amorphous Al38Hf33Si29 oxynitride with 12% N by ML-r2SCAN meta-GGA (remark: a learned potential made the glass) → static dielectric constant 11
amorphous Si66H24N7Se3 at 2.010 g/cm³ by ML-r2SCAN meta-GGA (remark: a learned potential made the glass) → static dielectric constant 12
amorphous S41Sn31Zn19Ta9 oxide by ML-r2SCAN meta-GGA (remark: a learned potential made the glass) → static dielectric constant 10
amorphous Si42Al40Ca18 oxide by ML-r2SCAN meta-GGA (remark: a learned potential made the glass) → static dielectric constant 6.9
a-Al65H22C13 (mass density 1.908 g cm⁻³) by ML-r2SCAN meta-GGA (remark: a learned potential made the glass) → static dielectric constant 13
amorphous Se45Y41B14 oxynitride with 23% N by ML-r2SCAN meta-GGA (remark: a learned potential made the glass) → static dielectric constant 14
a-Al2O3-SiO2-MgO (44.1 mol% SiO2 and 8.8 mol% MgO, balance Al2O3) by ML-r2SCAN meta-GGA (remark: a learned potential made the glass) → static dielectric constant 7.1
a-SiO2-K2O (25.8 mol% K2O, balance SiO2) by ML-r2SCAN meta-GGA (remark: a learned potential made the glass) → static dielectric constant 6.0